Compound, Method, Electron injection barrier [eV]
Cr(110)/β-silicon nitride-structured Si3N4(10−10), ML-r²SCAN+rVV10 with HSE06 band edges, 3.24
Au(111)/LaScO3(001), ML-r²SCAN+rVV10 with HSE06 band edges, 3.26
Cr(110)/LiF(110), ML-r²SCAN+rVV10 with HSE06 band edges, 5.23
Ru(0001)/SrSnO3(001), ML-r²SCAN+rVV10 with HSE06 band edges, 0.33
Cu3Au(111) on YVO4(100) (zircon structure), ML-r²SCAN+rVV10 with HSE06 band edges, 0.42
Au(111) on Zr-ended CaZrO3(010) (orthorhombic perovskite structure), ML-r²SCAN+rVV10 with HSE06 band edges, 2.96
In(101)/PbWO4(001), ML-r²SCAN+rVV10 with HSE06 band edges, 0.95
NiAl(110)/Sr-terminated SrZrO3(101), ML-r²SCAN+rVV10 with HSE06 band edges, 1.29
Ag(001)/Li2CO3(001), ML-r²SCAN+rVV10 with HSE06 band edges, 3.55
Pd(001)/NaCl(110), ML-r²SCAN+rVV10 with HSE06 band edges, 2.86
W(110)/Ta3N5(110), ML-r²SCAN+rVV10 with HSE06 band edges, 0.35
Sb(0001)/Hf-terminated SrHfO3(101), ML-r²SCAN+rVV10 with HSE06 band edges, 3.44
TiAl(101)/CaWO4(001), ML-r²SCAN+rVV10 with HSE06 band edges, 0.98
Zr(0001)/PbF2(111), ML-r²SCAN+rVV10 with HSE06 band edges, 2.02
Au(111) on CaTiO3(100) (orthorhombic perovskite structure), ML-r²SCAN+rVV10 with HSE06 band edges, 0.73
Cu(111)/YF3(001), ML-r²SCAN+rVV10 with HSE06 band edges, 4.50
CuAu(101)/AlPO4(10−12), ML-r²SCAN+rVV10 with HSE06 band edges, 3.19
CuZn(110)/LaOBr(001), ML-r²SCAN+rVV10 with HSE06 band edges, 1.93
In(101)/La2O3(0001), ML-r²SCAN+rVV10 with HSE06 band edges, 1.86
Sb(0001)/LiF(110), ML-r²SCAN+rVV10 with HSE06 band edges, 6.35
Pt3Sn(111)/NaTaO3(120), ML-r²SCAN+rVV10 with HSE06 band edges, 0.64
CuZn(110) on BiOCl(001) (matlockite structure), ML-r²SCAN+rVV10 with HSE06 band edges, 0.16
Ag(111)/B2O3(01−11), ML-r²SCAN+rVV10 with HSE06 band edges, 2.96
Ni(111) on CaCO3(10−14) (calcite structure), ML-r²SCAN+rVV10 with HSE06 band edges, 3.71